Surrogate-model predictions

[ML-estimated HSE06] theta-Al2O3, defect pair of a substitutional Ge impurity at the Al site and interstitial F: E_bind (EF at midgap, > 0 is attractive) = 0.69 eV
[surrogate HSE06] zinc-blende ZnS, defect pair of a substitutional Be impurity at the Zn site and a substitutional Sr impurity at the Zn site: E_bind (EF at midgap, > 0 is attractive) = 0.3 eV
[ML-HSE06] Si, defect pair of interstitial Co and interstitial O: E_bind ((Co_{i}-O_{i})[0] from Co_{i}[0] + O_{i}[0], > 0 is attractive) = 0.39 eV
[ML-predicted HSE06] rutile SnO2, defect pair of a substitutional Be impurity at the Sn site and an O vacancy defect: E_bind (neutral defects, > 0 is attractive) = 5.27 eV
[ML-predicted HSE06] rhombohedral LaAlO3, defect pair of a substitutional Cl impurity at the O site and a substitutional Si impurity at the Al site: E_bind ((Cl_{O}-Si_{Al})[+2] from Cl_{O}[+1] + Si_{Al}[+1], > 0 is attractive) = -0.08 eV
[ML-HSE06] α-CaF2, defect pair of a substitutional Al impurity at the Ca site and interstitial Ni: E_bind (EF at midgap, > 0 is attractive) = 0.3 eV
[ML-estimated HSE06] cubic In2O3, defect pair of a substitutional As impurity at the O site and an In vacancy defect: E_bind (Fermi level at the host's own trapped hole's level, > 0 is attractive) = 4.79 eV
[surrogate HSE06] InGaZnO4 [P2/m], Al on Zn's site next to Ta on Zn's site, an ordered alloy: E_bind ((Al_{Zn}-Ta_{Zn})[+3] from Al_{Zn}[+1] + Ta_{Zn}[+2], > 0 is attractive) = -0.56 eV